| formula | space group | case | method | formation energy [eV] |
|---|---|---|---|---|
| Na2PuZrTe4 | P2/m | neutral Pu vacancy, Pu-rich | ML-r2SCAN+rVV10 | 2.6 |
| GeAs | No. 15 | neutral V(As) defect, As-rich | ML-DFT (r2SCAN) | 2.0 |
| SrTa2O4 | Pbcm | neutral Ta vacancy, Ta-rich | ML-DFT (r2SCAN) | 3.4 |
| LaScO₃ (lanthanum scandium oxide) | No. 62 | neutral V(O) defect, O-rich | ML-DFT (r2SCAN) | 7.0 |
| NbNiGa | Pnma | neutral Ni vacancy, Ni-rich | ML-DFT (r2SCAN) | 1.9 |
| Mn₂HfC (manganese hafnium carbide) | No. 194 | neutral V(Hf) defect, Hf-rich | ML-DFT (r2SCAN) | 4.2 |
| Mg₂VO₃(PO₄) | No. 8 | neutral Va(P) defect, P-rich | ML-DFT (r2SCAN) | 12.6 |
| Hf₅ON₄ | No. 166 | neutral V(N) defect, N-rich | ML-DFT (r2SCAN) | 3.1 |
| Co-Ni-Rh compound CoNi₉Rh₂ | No. 123 | neutral V(Ni) defect, Ni-rich | ML-DFT (r2SCAN) | 1.5 |
| Pd-Pt-In compound Pd₆PtIn₂ | No. 69 | neutral V(In) defect, In-rich | ML-DFT (r2SCAN) | 3.0 |
| Sr3CdO4 | Cmmm | neutral O vacancy, O-rich | ML-DFT (r2SCAN) | 5.0 |
| NbS (niobium sulfide) | No. 187 | neutral V(S) defect, S-rich | ML-DFT (r2SCAN) | 3.2 |
| La4HfSiO4(AsO4)4 | I41/a | neutral O vacancy, O-rich | ML-DFT (r2SCAN) | 2.3 |
| SrTi₄N₆ (strontium titanium nitride) | No. 12 | neutral V(N) defect, N-rich | ML-DFT (r2SCAN) | 1.9 |
| Sm₅Ni₃C (samarium nickel carbide) | No. 63 | neutral V(Sm) defect, Sm-rich | ML-DFT (r2SCAN) | 2.4 |
| Ba8Ta7O24 | P-3m1 | neutral O vacancy, O-rich | ML-DFT (r2SCAN) | 6.4 |
| Yb6Ni2Rh | Immm | neutral Rh vacancy, Rh-rich | ML-DFT (r2SCAN) | 1.9 |
| LaZn₂PN₄ | No. 121 | neutral V(La) defect, La-rich | ML-r2SCAN+rVV10 | 9.2 |
| Ti2GeN | P63/mmc | neutral N vacancy, N-rich | ML-DFT (r2SCAN) | 4.2 |
| TmTa₇O₁₉ (thulium tantalum oxide) | No. 188 | neutral V(Tm) defect, Tm-rich | ML-DFT (r2SCAN) | 14.4 |
| BaRhIrSi2 | I-4m2 | neutral Ir vacancy, Ir-rich | ML-DFT (r2SCAN) | 3.1 |
| KZnH₂F | No. 11 | neutral V(H) defect, H-rich | ML-DFT (r2SCAN) | 1.4 |
| CuInSi2P4 | I-4 | neutral In vacancy, In-rich | ML-r2SCAN+rVV10 | 3.7 |
| Y4SiTeSe2 | P2/m | neutral Si vacancy, Si-rich | ML-r2SCAN+rVV10 | 3.3 |
| La₇Cu₇Ag₇Sb₁₄PSe₃₄ | No. 2 | neutral V(Cu) defect, Cu-rich | ML-r2SCAN+rVV10 | 0.3 |
| Sc₅ZrO₆ (scandium zirconium oxide) | No. 12 | neutral V(O) defect, O-rich | ML-DFT (r2SCAN) | 6.1 |
| Ca-Mg-Pt compound CaMgPt₂ | No. 47 | neutral V(Pt) defect, Pt-rich | ML-DFT (r2SCAN) | 1.5 |
| Ba2YInTe5 | Cmc21 | neutral Y vacancy, Y-rich | ML-DFT (r2SCAN) | 6.6 |
| CaNbPt | F-43m | neutral Pt vacancy, Pt-rich | ML-DFT (r2SCAN) | 3.6 |
| CuS₂ (copper sulfide) | No. 60 | neutral V(S) defect, S-rich | ML-DFT (r2SCAN) | 0.5 |
| BaGa₄Co₅BiSb₆ | No. 99 | neutral V(Ba) defect, Ba-rich | ML-DFT (r2SCAN) | 3.3 |
| AgV₄O₁₀ (silver vanadium oxide) | No. 1 | neutral Va(O) defect, O-rich | ML-r2SCAN+U | 1.9 |